# Learned estimates of DFT results for possibly hypothetical materials

cubic Ar(100)/cubic GaSb(110) was studied in ML-r2SCAN+rVV10 (remark: this method failed a lab check), where its work of separation equals 0.12 J/m².